# Predictions of a model fitted to DFT for real and hypothetical materials (not simulated directly)

- Fm-3m Al(100) on Fdd2 Ba3P4(010): ML-r2SCAN+rVV10 with HSE06 band edges (remark: this method failed a lab check) n-type Schottky barrier 0.48 eV
- PtAl (100)/ZnSiO₃ (100) interface: ML-r2SCAN+rVV10 with HSE06 band edges (remark: this method failed a lab check) n-type Schottky barrier 1.74 eV
- RuO₂ (110)/KNbO₃ (010) interface: ML-r2SCAN+rVV10 with HSE06 band edges (remark: this method failed a lab check) n-type Schottky barrier 0.85 eV
- Tc (0001)/AgAlSe₂ (110) interface: ML-r2SCAN+rVV10 with HSE06 band edges (remark: this method failed a lab check) n-type Schottky barrier 0.40 eV
- Nb₃Te (100)/Ca₄As₂O (001) interface: ML-r2SCAN+rVV10 with HSE06 band edges (remark: this method failed a lab check) n-type Schottky barrier 0.39 eV
- Ni₃Ge (110)/hexagonal CdSe (112̄0) interface: ML-r2SCAN+rVV10 with HSE06 band edges (remark: this method failed a lab check) n-type Schottky barrier -0.06 eV
- ScSe (100)/hexagonal GaN (112̄0) interface: ML-r2SCAN+rVV10 with HSE06 band edges (remark: this method failed a lab check) n-type Schottky barrier 0.80 eV
- NbTe₄ (100)/SrTiO₃ (110) interface: ML-r2SCAN+rVV10 with HSE06 band edges (remark: this method failed a lab check) n-type Schottky barrier 1.05 eV
- Pd₄S (100)/cubic ZnS (110) interface: ML-r2SCAN+rVV10 with HSE06 band edges (remark: this method failed a lab check) n-type Schottky barrier 1.67 eV
- HoS (100)/Ge (110) interface: ML-r2SCAN+rVV10 with HSE06 band edges (remark: this method failed a lab check; 4f levels left out) n-type Schottky barrier 1.01 eV
- CuAu₃ (110)/LiCoO₂ (101̄4) interface: ML-r2SCAN+rVV10 with HSE06 band edges (remark: this method failed a lab check) n-type Schottky barrier 1.84 eV
- LaTe (100)/ilmenite-type CaSnO₃ (101̄4) interface, coincidence cell 2: ML-r2SCAN+rVV10 with HSE06 band edges (remark: this method failed a lab check) n-type Schottky barrier 0.23 eV
- ZrSi (010)/tetragonal PbTiO₃ (100) interface: ML-r2SCAN+rVV10 with HSE06 band edges (remark: this method failed a lab check) n-type Schottky barrier 0.44 eV
- Ni₃Sn₄ (201̄)/cubic SrZrO₃ (100) interface: ML-r2SCAN+rVV10 with HSE06 band edges (remark: this method failed a lab check) n-type Schottky barrier 1.74 eV
- Mn₃Ga (001)/monoclinic HfO₂ (101̄) interface: ML-r2SCAN+rVV10 with HSE06 band edges (remark: this method failed a lab check) n-type Schottky barrier 1.71 eV
- SrGa₄ (112)/AlNbO₄ (001) interface: ML-r2SCAN+rVV10 with HSE06 band edges (remark: this method failed a lab check) n-type Schottky barrier 0.38 eV
- ZrIr₃ (110)/Bi₂In₄S₉ (001) interface: ML-r2SCAN+rVV10 with HSE06 band edges (remark: this method failed a lab check) n-type Schottky barrier 0.58 eV
- TiAlN₂ (001) [rock salt (100)]/LiO (101̄0) interface: ML-r2SCAN+rVV10 with HSE06 band edges (remark: this method failed a lab check) n-type Schottky barrier 1.92 eV
- Re (0001)/Sc₂Te₃ (001) interface: ML-r2SCAN+rVV10 with HSE06 band edges (remark: this method failed a lab check) n-type Schottky barrier 0.10 eV
- Au (100)/Li₂CeP₂ (0001) interface: ML-r2SCAN+rVV10 with HSE06 band edges (remark: this method failed a lab check) n-type Schottky barrier 0.49 eV
- LaCu₂ (101̄1)/CdCN₂ (011̄2) interface: ML-r2SCAN+rVV10 with HSE06 band edges (remark: this method failed a lab check) n-type Schottky barrier 1.56 eV
- Ti (101̄1)/tetragonal AgAlO₂ (103) interface: ML-r2SCAN+rVV10 with HSE06 band edges (remark: this method failed a lab check) n-type Schottky barrier 0.23 eV
- Be (101̄0)/Ge₂Sb₂Te₅ (0001) interface: ML-r2SCAN+rVV10 with HSE06 band edges (remark: this method failed a lab check) n-type Schottky barrier 0.07 eV
- tetragonal MoO₂ (100)/AgGaTe₂ (103) interface: ML-r2SCAN+rVV10 with HSE06 band edges (remark: this method failed a lab check) n-type Schottky barrier 0.92 eV
- bcc W (110)/MgSb₂O₆ (001) interface: ML-r2SCAN+rVV10 with HSE06 band edges (remark: this method failed a lab check) n-type Schottky barrier 0.19 eV
- Ag₂F (101̄0)/Ge₂N₂S (100) [Cmc2₁] interface: ML-r2SCAN+rVV10 with HSE06 band edges (remark: this method failed a lab check) n-type Schottky barrier 2.33 eV
- IrSi (010)/GeSb₂Te₄ (0001) interface: ML-r2SCAN+rVV10 with HSE06 band edges (remark: this method failed a lab check) n-type Schottky barrier 0.00 eV
- LaMg (100)/TeO (001) [P4/nmm] interface: ML-r2SCAN+rVV10 with HSE06 band edges (remark: this method failed a lab check) n-type Schottky barrier -0.05 eV
- Mo₂C (010)/NbO₂ (100) interface: ML-r2SCAN+rVV10 with HSE06 band edges (remark: this method failed a lab check) n-type Schottky barrier 0.51 eV
- Co₂FeAl (100)/orthorhombic BaTiO₃ (100) interface: ML-r2SCAN+rVV10 with HSE06 band edges (remark: this method failed a lab check) n-type Schottky barrier 0.62 eV
- ThNi₂ (0001)/Ba₃V₂O₈ (0001) interface: ML-r2SCAN+rVV10 with HSE06 band edges (remark: this method failed a lab check) n-type Schottky barrier 1.58 eV
- CoSi (110)/hexagonal GaN (112̄0) interface: ML-r2SCAN+rVV10 with HSE06 band edges (remark: this method failed a lab check) n-type Schottky barrier 0.88 eV